Machine-learning estimates, not calculations

Calculations on MAX-phase V2GaC(10-10) on cubic MgPd(110) with ML-estimated r²SCAN+rVV10 yield a work of interfacial separation of 1.61 J/m².
With ML-estimated r²SCAN+rVV10, we obtain for monoclinic Ga4GeO8(001) on kesterite-type Cu2ZnGeTe4(100) a work of interfacial separation of 0.37 J/m².